Estimates from a network trained on simulations for known or invented materials:

When Ta4CuB (space group P4/mcc, No. 124) is calculated with ML-r²SCAN, quasi-harmonic to first order, the direction-averaged linear expansion coefficient α_L(300 K) computed with the r2SCAN functional is 6.1 ×10⁻⁶ K⁻¹.
We ran ML-r²SCAN, quasi-harmonic to first order on CoCu4Sn (space group F-43m) and found that its direction-averaged linear expansion coefficient α_L(300 K) computed with the r2SCAN functional is 17.2 ×10⁻⁶ K⁻¹.
When NaLa2VSe3O3 (space group P422, No. 89) is calculated with ML-r²SCAN, quasi-harmonic to first order, the direction-averaged linear expansion coefficient α_L(300 K) computed with the r2SCAN functional is 15.9 ×10⁻⁶ K⁻¹.
When Ba3CaB16O24F8 (space group P-1) is calculated with ML-r2SCAN meta-GGA, the average linear thermal expansion coefficient at 300 K is 11.3 ×10⁻⁶ K⁻¹.
When Ca3Sn3O2 (space group R-3m, No. 166) is calculated with ML-r²SCAN, quasi-harmonic to first order, the direction-averaged linear expansion coefficient α_L(300 K) computed with the r2SCAN functional is 15.5 ×10⁻⁶ K⁻¹.
When TaRh8 (space group I4/mmm, No. 139) is calculated with ML-r²SCAN, quasi-harmonic to first order, the direction-averaged linear expansion coefficient α_L(300 K) computed with the r2SCAN functional is 8.2 ×10⁻⁶ K⁻¹.
We ran ML-r2SCAN meta-GGA on Y3AsO7 (space group C2221) and found that its average linear thermal expansion coefficient at 300 K is 6.0 ×10⁻⁶ K⁻¹.
When LaY3Sn8Au8 (space group P4/mmm, No. 123) is calculated with ML-r2SCAN meta-GGA, the average linear thermal expansion coefficient at 300 K is 15.7 ×10⁻⁶ K⁻¹.
We ran ML-r²SCAN+rVV10 on TlLaTeSe (space group F-43m) and found that its average linear thermal expansion coefficient at 300 K is 14.9 ×10⁻⁶ K⁻¹.
We ran ML-r²SCAN, quasi-harmonic to first order on Rb3SI (space group Pm-3m, No. 221) and found that its direction-averaged linear expansion coefficient α_L(300 K) computed with the r2SCAN functional is 33.3 ×10⁻⁶ K⁻¹.
We ran ML-r²SCAN+rVV10 on InAl3Sb4 (space group P-43m, No. 215) and found that its average linear thermal expansion coefficient at 300 K is 4.8 ×10⁻⁶ K⁻¹.
When NaNiGa2 (space group Cmcm, No. 63) is calculated with ML-r2SCAN meta-GGA, the average linear thermal expansion coefficient at 300 K is 21.0 ×10⁻⁶ K⁻¹.
When Ti8MoBi2 (space group C2/m) is calculated with ML-r²SCAN, quasi-harmonic to first order, the direction-averaged linear expansion coefficient α_L(300 K) computed with the r2SCAN functional is 9.9 ×10⁻⁶ K⁻¹.
We ran ML-r2SCAN meta-GGA on BaSeO4 (space group I4_1/a, No. 88) and found that its average linear thermal expansion coefficient at 300 K is 13.9 ×10⁻⁶ K⁻¹.
We ran ML-r²SCAN, quasi-harmonic to first order on UGa (space group Cmcm, No. 63) and found that its direction-averaged linear expansion coefficient α_L(300 K) computed with the r2SCAN functional is 11.9 ×10⁻⁶ K⁻¹.
When In4SbP3 (space group P-43m, No. 215) is calculated with ML-r²SCAN+rVV10, the average linear thermal expansion coefficient at 300 K is 4.9 ×10⁻⁶ K⁻¹.